# Output of a DFT surrogate for materials that may not exist

Calculations on the (001) surface of SrHg2 (Imma) with ML-r²SCAN yield a surface energy of 0.6 J m-2. Calculations on the (112̄1) face of trigonal Zr₃₀In₅SbBi₁₈ (#162) with ML-r²SCAN yield a surface energy of 1.2 J m-2. With ML-r²SCAN+U, we obtain for Cu2In2Ge4O13 (P21/m) a formation enthalpy of -1.7 eV atom⁻¹. With ML-r²SCAN+rVV10, we obtain for the (100) face of tetragonal ordered Mg₀.₂Hg₀.₈S (#119) (from the bulk band edges) an ionisation energy of 5.8 eV. With ML-r²SCAN, we obtain for the (221) surface of CsCl (Pm-3m) a surface energy of 0.2 J m-2. Calculations on Li(110) on SrO-ended SrTiO3(001) (cubic perovskite structure) with ML-r²SCAN+rVV10 (remark: this method failed a lab check) yield a separation work of 1.0 J m-2. With ML-r²SCAN+D3, we obtain for a-Se-Sb-Ge-Si (27 at.% Sb, 23 at.% Ge and 9 at.% Si, balance Se) (remark: a learned potential made the glass) an E_form of -0.1 eV atom⁻¹. Calculations on a substitutional barium impurity at the silver site (Ba_Ag) in trigonal ordered AgIn₀.₅Ga₀.₅O₂ (#164) with ML-r²SCAN with HSE06 band edges (remark: further charges may be stable) yield a (+/0) donor level above the valence band of 1.7 eV. With ML-r²SCAN, we obtain for orthorhombic Y₄Ni₂Ge₅ (#25) a ħω_p of 3.5 eV. With ML-r²SCAN+rVV10 with HSE06 band edges, we obtain for a film of MoSi₂(110) on Sr₃P₄(010) (remark: this method failed a lab check) an n-SBH of 0.6 eV. Calculations on TlBiCdBr6 (I41md) with ML-HSE yield a predicted band gap of 3.4 eV. With ML-r²SCAN, we obtain for monoclinic BaTm₆Ge₇O₂₄ (#11) a total (electronic + ionic) dielectric constant of 10. Calculations on CaPdF₆(011̄2) covered by Sr₂Ge(001) with ML-r²SCAN+rVV10 with HSE06 band edges yield a valence band step from the substrate to the film of 3.4 eV. Calculations on a substitutional niobium impurity at the tungsten site (Nb_W) in hexagonal ordered W₀.₅Mo₀.₅TeSe (#187) with ML-r²SCAN+rVV10 with HSE06 band edges (remark: further charges may be stable) yield a (0/-) acceptor level above the valence band of 0.1 eV. Calculations on a substitutional lanthanum impurity at the strontium site (La_Sr) in tetragonal Sr₃GeO₅ (#130) (Δμ at the growth limit of lowest defect ΔH_f) with ML-r²SCAN with HSE06 band edges (remark: further charges may be stable) yield a ΔH_f (E_F = E_VBM + E_g/2) of -0.4 eV. Calculations on LaSc0.5Lu0.5O3/BaHf0.75Ti0.25O3 on SrZrO3(001) with an ML model of a dielectric-dependent hybrid+SOC (remark: this method failed a lab check) yield a conduction band step from the first layer to the second layer of -2.3 eV. Calculations on SrCa3Te4Ir4O24 (P312) with ML-r²SCAN yield a mean κ_lat at room temperature with no phonon–isotope scattering (r2SCAN phonon BTE) of 5 W m⁻¹ K⁻¹. With ML-r²SCAN, we obtain for MgAl₃ in contact with amorphous Al₂O₃ (remark: a learned potential made the glass) an ideal work of separation with unrelaxed surfaces of 1.7 J m-2. Calculations on amorphous Se93Ti7 oxynitride with 16% N with ML-r²SCAN (remark: a learned potential made the glass) yield an E_form of -1.4 eV atom⁻¹. Calculations on tetragonal GaAsO₃ (#140) with ML-r²SCAN yield a predicted band gap of 2.7 eV. With ML-HSE, we obtain for a substitutional yttrium impurity at the zinc site (Y_Zn) in cubic ordered Mg₀.₇₅Zn₀.₂₅Se (#215) (remark: further charges may be stable) a (+/0) donor level above the valence band of 3.2 eV. Calculations on the (101̄0) face of hexagonal PbCoGeO₄ (#173) (from the bulk band edges) with ML-r²SCAN+U yield an ionisation energy of 6.3 eV. Calculations on monoclinic Mg₂FePa₂O₈ (#15) with ML-r²SCAN+U (remark: without LO-TO splitting) yield a highest Γ-point phonon frequency of 708 cm^-1. With ML-r²SCAN+rVV10, we obtain for trigonal Rb₄SrLi₂As₄ (#154) a shear modulus μ of 13 GPa. Calculations on Ni2In3 on c-BN(001) with ML-r²SCAN with HSE06 band edges (remark: this method failed a lab check) yield an n-SBH of 3.2 eV. With ML-r²SCAN+rVV10 with HSE06 band edges, we obtain for the TiC(100)–1L α-In₂Se₃ (tetrahedral In down) interface (remark: this method failed a lab check) an n-SBH of 0.6 eV. With ML-r²SCAN, we obtain for a dilute Ge solute in W (Im-3m) a dissolution energy from the elemental solute of 1.2 eV. With ML-GGA-PBEsol, we obtain for VWSi2 (P21/m) an incompressibility of 216 GPa. With ML-r²SCAN+rVV10 with HSE06 band edges, we obtain for cubic HfO₂(111) covered by CaZnF₄(101) a valence band step from the substrate to the film of -2.2 eV. With ML-r²SCAN+rVV10, we obtain for monoclinic SrAgScTe₃ (#11) an average electron effective mass of 0.5 m₀. With ML-r²SCAN and r²SCAN+rVV10, we obtain for Na5EuTaP4 (Cc) an optical dielectric constant of 6.8. Calculations on the (112) face of tetragonal ScMg₂Ag (#139) with ML-r²SCAN yield a surface energy of 1.0 J m-2.